Machine-learning estimates, not calculations

ML-predicted HSE06 run on 4H-SiC, Cl dopant on a C site adjacent to an O dopant on a C site finished: binding energy E_b (energy cost of separating the pair) for (Cl_C-O_C) (q = +5) from Cl_C (q = +3) + O_C (q = +2) = -2.2 eV
ML-estimated HSE06 run on HfO2 (space group Pca2_1), O-site vacancy adjacent to Cu in an interstitial position finished: binding energy E_b (energy cost of separating the pair) for (V_O-Cu_i) (q = -2) from V_O (q = -1) + Cu_i (q = -1) = 1.38 eV